# Properties predicted by machine learning

We ran ML-DFT-HSE06 on Rb2Mg3B8C2N8 [C2/c, #15] and found that its electronic part of the relative permittivity (εel) is 4.01.
We ran ML-DFT-HSE06 on Ca2Mg2(CN2)N2 [Pnma] and found that its electronic part of the relative permittivity (εel) is 4.07.